Task: estimate the ML-r2SCAN with HSE06 band edges result for interstitial H in TmMoO4F in C2/m (remark: further charges may be stable; 4f levels left out).
Answer: E(-1/0) - E_VBM 4.97 eV

Q: What does ML-r²SCAN give for the (1 0 0) face of Bi₂WO₃(GeO₃) in P2₁3?
A: The VBM depth below vacuum is 4.80 eV.

Task: estimate the ML-r²SCAN result for amorphous Ni67Si26Cu7 (remark: a learned potential made the glass).
Answer: gravimetric density 7.77 g cm⁻³

Q: What does ML-r2SCAN+U give for cobalt metaphosphate in P-1?
A: The electron effective mass m* is 40 mₑ.

Task: estimate the ML-r²SCAN result for rubidium thiocyanate in Pbcm.
Answer: ε∞ 2.67

Task: estimate the ML-r²SCAN result for NaSn₂GaS₄ in Pmn2₁.
Answer: r2SCAN electronic dielectric constant 7.15

Q: What does ML-r2SCAN+rVV10 with HSE06 band edges give for a P6₃/mmc Zr(10-11) contact to Cmcm BaZnOS(011) (remark: this method failed a lab check)?
A: The barrier height ΦBn is 0.77 eV.

Q: What does ML-r2SCAN+rVV10 give for amorphous Hf-Co-Ge alloy (32 at.% Co and 9 at.% Ge, balance Hf) (remark: a learned potential made the glass)?
A: The formation energy is -0.23 eV/atom.

Task: estimate the ML-r2SCAN+rVV10 result for a-Te-S-Ga (34 at.% S and 32 at.% Ga, balance Te) (remark: a learned potential made the glass).
Answer: Young's modulus E 30.1 GPa

Q: What does ML-r²SCAN give for the (0001) face of BaNa₂NiV₂O₈ in P-3 (from the bulk band edges)?
A: The VBM depth below vacuum is 5.48 eV.

Q: What does ML-r²SCAN give for Ru-doped Au at 450 K?
A: The Gibbs free energy of grain boundary segregation is -0.10 eV.

Task: estimate the ML-r2SCAN+U+rVV10 result for CsCdVBr₆ in C2.
Answer: E_form -1.27 eV/atom

Task: estimate the ML-r²SCAN result for Sn4Eu3BiO14 in R-3m.
Answer: hole effective mass 4.7 mₑ

Task: estimate the ML-r2SCAN+rVV10 with HSE06 band edges result for F at the Se position in AlGeSe₃ in P-31m (in the growth regime where the defect forms most readily) (remark: further charges may be stable).
Answer: midgap formation energy 1.56 eV

Q: What does ML-HSE06+SOC give for the interface of Si₁₋ₓGeₓ (x = 0.1875) with ZnS₁₋ₓTeₓ (x = 0.5625) on Ge(110) (remark: this method failed a lab check)?
A: The CBO (ZnS₀.₄₃₇₅Te₀.₅₆₂₅ − Si₀.₈₁₂₅Ge₀.₁₈₇₅) is 0.59 eV.

Task: estimate the ML-r²SCAN result for ScPdZn in Cmcm.
Answer: ωp 4.88 eV